Throughout this document, values are a machine-learned model's estimates of what the named functional would produce, not calculations or measurements. Some random noise has been added.

The relaxed work of separation (cost per unit area of detaching the film, with the impurity on the more favourable face) that estimated r2SCAN assigns to the Mo(110)-on-rock salt-type ZrC(110) interface carrying F at an areal density of 4.8 nm^-2 (remark: not checked against measurements) is about 1.9 J/m².
Evaluating the segregation energy (best interface site versus semiconductor bulk, negative values favour pile-up) for Sn occupying one Si site at the interface that SiGe(110) forms with TaC (remark: an idealized interface) with estimated r2SCAN gives 0.13 eV.
In estimated r2SCAN, the segregation energy per dopant atom associated with a substitutional B atom at the amorphous Nb0.9Ti0.1O2.45/SiGe(001) interface (remark: an idealized interface; a learned potential made the glass) is -0.6 eV.
For the pair stabilization energy (energy saved by combining two neutral defects into a neutral complex) for the 1NN complex of C at a site normally held by O with Fe occupying one Y site in Y2O3 (Ia-3), the estimated HSE06 value is 3.1 eV.
In this work, the binding energy for Sc at an interstitial site immediately neighbouring an interstitial Ru atom in rhombohedral LaAlO3 (remark: all defects neutral) at the estimated HSE06 level is 1.52 eV.
When a layer of CuAu(101) on a substrate of Ti-ended aluminium diboride-type TiB2(0001) with 11.6 atoms of C per square nanometre sandwiched between them (remark: not checked against measurements) is treated with estimated r2SCAN, the separation energy per unit area (after relaxation, impurity kept on the side that minimizes the energy) is 1.6 J/m².
The estimated r2SCAN result for the segregation energy (best interface site versus semiconductor bulk, negative values favour pile-up) of Ca5Ge3 on Si(110) with a single Al atom replacing Si at the interface (remark: an idealized interface) is about -1.2 eV.
Within estimated r2SCAN, the interface segregation energy (referenced to the dopant inside the semiconductor, negative if the best interface site attracts it) for substitutional Sb on the Ge site at the ErSi (CrB type)/Ge(001) interface (remark: an idealized interface) comes to -1.2 eV.
For Nb(110) on fluorite-type BaF2(110) with 10.4 atoms of Al per square nanometre trapped beneath the film (remark: not checked against measurements), the work of separation (relaxed separated slabs minus the joined interface, per unit area, with the impurity on its preferred side) at the estimated r2SCAN level of theory is 0.5 J/m2.
Estimated r2SCAN dopant segregation energy (positive if the dopant prefers the semiconductor interior to every interface site) for the P_Si substitutional defect at the interface of Au2Ga on Si(001) (remark: an idealized interface): about -1.04 eV.
We consider the dopant-decorated vacancy CV in germanium after capturing one Au atom in an interstitial position (remark: all defects neutral), for which the estimated HSE06 interstitial-to-cluster binding energy is 4.8 eV.
